# Neural-network predictions for known or invented materials (not simulated directly)

When Pd4SnB2As in P-6m2, #187 is calculated with ML-r2SCAN, the ρ × λ (worst axis) is 23.7 ×10⁻¹⁶ Ω m².
When YHfZr7V8Cr7 in P-3m1, #164 is calculated with ML-r2SCAN, the ρ × λ (worst axis) is 39.1 ×10⁻¹⁶ Ω m².
When YCuZn3 in P21/m, #11 is calculated with ML-r2SCAN, the ρ × λ (worst axis) is 17.8 ×10⁻¹⁶ Ω m².
We ran ML-r2SCAN on Hf3Pt2Al9 in Immm, #71 and found that its ρ × λ (worst axis) is 40.1 ×10⁻¹⁶ Ω m².
We ran ML-r2SCAN on CrCo5Zn6 in Cmmm, #65 and found that its ρ × λ (worst axis) is 26.4 ×10⁻¹⁶ Ω m².
When ScUCu in Imma is calculated with ML-r2SCAN, the ρ × λ (worst axis) is 27.3 ×10⁻¹⁶ Ω m².
When La3CeBi5 in P63/mcm is calculated with ML-r²SCAN+rVV10, the ρ × λ (worst axis) is 73 ×10⁻¹⁶ Ω m².
When Hf2Nb4Zn2C3 in Cmcm, #63 is calculated with ML-r2SCAN, the ρ × λ (worst axis) is 41.1 ×10⁻¹⁶ Ω m².
We ran ML-r2SCAN on Ca4NiRh3 in Pmmm, #47 and found that its ρ × λ (worst axis) is 16.6 ×10⁻¹⁶ Ω m².
When Ti2Nb6NiPt10Rh4 in C2/m is calculated with ML-r2SCAN, the ρ × λ (worst axis) is 29.1 ×10⁻¹⁶ Ω m².
When ordered Ta0.8Nb0.2Se2 in R3m, #160 is calculated with ML-r²SCAN+rVV10, the ρ × λ (worst axis) is 303 ×10⁻¹⁶ Ω m².
When TaIr2N5 in I4/mmm, #139 is calculated with ML-r2SCAN, the ρ × λ (worst axis) is 30.8 ×10⁻¹⁶ Ω m².
We ran ML-r2SCAN on Mg3IrGe3 in P63/mmc, #194 and found that its ρ × λ (worst axis) is 34.1 ×10⁻¹⁶ Ω m².
We ran ML-r2SCAN on BaLa14Mg in P4/mmm, #123 and found that its ρ × λ (worst axis) is 28.8 ×10⁻¹⁶ Ω m².
We ran ML-r²SCAN+rVV10 on Mg2IrTe in R3m, #160 and found that its ρ × λ (worst axis) is 29.8 ×10⁻¹⁶ Ω m².
We ran ML-r2SCAN on VMoCu6 in C2/m and found that its ρ × λ (worst axis) is 29.0 ×10⁻¹⁶ Ω m².
We ran ML-r2SCAN on La3Cr3Ag4Ge3F13 in P4/nmm, #129 and found that its ρ × λ (worst axis) is 520 ×10⁻¹⁶ Ω m².
When CrFe3CoNi15 in Fmmm is calculated with ML-r2SCAN, the ρ × λ (worst axis) is 12.6 ×10⁻¹⁶ Ω m².
When Ba2Fe12Si7 in P-6, #174 is calculated with ML-r2SCAN, the ρ × λ (worst axis) is 53 ×10⁻¹⁶ Ω m².
We ran ML-r2SCAN on Sr8GaSn2 in C2/m, #12 and found that its ρ × λ (worst axis) is 109 ×10⁻¹⁶ Ω m².
When YPtIn in Pnma, #62 is calculated with ML-r2SCAN, the ρ × λ (worst axis) is 26.5 ×10⁻¹⁶ Ω m².
We ran ML-r2SCAN on YGa6Ag2 in Imm2, #44 and found that its ρ × λ (worst axis) is 24.4 ×10⁻¹⁶ Ω m².
We ran ML-r2SCAN on Sr5Zn4 in P21/c, #14 and found that its ρ × λ (worst axis) is 40.1 ×10⁻¹⁶ Ω m².
When Al8CrGa3Au4 in P3m1, #156 is calculated with ML-r2SCAN, the ρ × λ (worst axis) is 54 ×10⁻¹⁶ Ω m².
When Pt2Zn4InAl3 in P-4m2 is calculated with ML-r2SCAN, the ρ × λ (worst axis) is 19.8 ×10⁻¹⁶ Ω m².
We ran ML-r2SCAN on SrFe4Ge6 in Cm, #8 and found that its ρ × λ (worst axis) is 114 ×10⁻¹⁶ Ω m².
We ran ML-r2SCAN on La2Rh4PtSn3 in P-4m2, #115 and found that its ρ × λ (worst axis) is 45.8 ×10⁻¹⁶ Ω m².
When Sr3Th6Co3RhC7 in P-3m1, #164 is calculated with ML-r2SCAN, the ρ × λ (worst axis) is 164 ×10⁻¹⁶ Ω m².
We ran ML-r2SCAN on W3Nb3C4 in Amm2, #38 and found that its ρ × λ (worst axis) is 19.7 ×10⁻¹⁶ Ω m².
When Sc4RhGe8 in Pmm2, #25 is calculated with ML-r2SCAN, the ρ × λ (worst axis) is 49.1 ×10⁻¹⁶ Ω m².
When Hf3Pd2Ga4 in C2/m, #12 is calculated with ML-r2SCAN, the ρ × λ (worst axis) is 26.0 ×10⁻¹⁶ Ω m².
When Ir3AgZn2 in P4/mmm, #123 is calculated with ML-r2SCAN, the ρ × λ (worst axis) is 15.7 ×10⁻¹⁶ Ω m².